CdTe (100) (F-43m)/CsCl (110) (Pm-3m) junction
functional: ML-r2SCAN+rVV10 with HSE06 band edges
valence band step from CsCl to CdTe: 2.6 eV

RhPdAlSb in F-43m
functional: ML-DFT (r2SCAN)
Drude plasma frequency: 5.5 eV

S4 Ta1 Tl3 in No. 217, diffusion of interstitial S, path: the easiest
functional: ML-HSE06 on a learned potential's paths
activation energy for migration: 0.5 eV

Cu(001) on ReO3(110) (rhenium trioxide structure)
functional: ML-r2SCAN+rVV10
remark: this method failed a lab check
interfacial cleavage energy: 1.1 J m-2

Pd3 Y2 in No. 63
functional: ML-DFT (r2SCAN)
average linear thermal expansion coefficient at 300 K: 13 ppm/K

Al17 In1 N19 Sc1 in No. 160, N-on-In antisite defect
functional: ML-DD-RSH-CAM
remark: further charges may be stable
(1+/0) donor level above the valence band: 2.8 eV

rubidium metatitanate in No. 15
functional: ML-DFT (r2SCAN)
estimated E_gap: 4.2 eV

strontium stannate in No. 140, vanadium-on-Sn substitution
functional: ML-hybrid DFT (HSE06)
remark: further charges may be stable
(1+/0) donor level above the valence band: 2.1 eV